Neural-network predictions for real and hypothetical materials

formula; theory; unrelaxed work of separation W_sep [J/m^2]
ML SnSe₂ on a Pd (100) electrode; ML-r2SCAN+rVV10; 2.59
monolayer SnS2 on Ru(10-10); ML-r2SCAN+rVV10; 7.22
ML phosphorene on a Td-MoTe₂ electrode; ML-r2SCAN+rVV10; 0.30
ML GaSe on a Ta₂Se electrode; ML-r2SCAN+rVV10; 0.28
ML GeSe on a Pd (110) electrode; ML-r2SCAN+rVV10; 3.49
ML α-In₂Se₃ (tetrahedral In down) on a NbN (100) electrode; ML-r2SCAN+rVV10; 1.47
ML MoSSe (S side down) on a VN (100) electrode; ML-r2SCAN+rVV10; 0.72
ML GaTe on an AuIn₂ (111) electrode; ML-r2SCAN+rVV10; 0.33
ML ZrS₂ on a ZrC (100) electrode; ML-r2SCAN+rVV10; 0.90
monolayer WSe2 on CuZn(110); ML-r2SCAN+rVV10; 0.56
ML Bi₂Te₃ on an In (101) electrode; ML-r2SCAN+rVV10; 0.46
ML PtS₂ on a HfTe₂ electrode; ML-r2SCAN+rVV10; 0.24